SrBiSO6 (P-31c) was studied in ML-r2SCAN, where its B0 equals 91 GPa.
Oxygen vacancy (V_O) diffusion in rhombohedral BaIn3Ta4O12 (R-3m) (path: the easiest) was studied in ML-r²SCAN on a learned potential's paths, where its barrier height for migration equals 1.44 eV.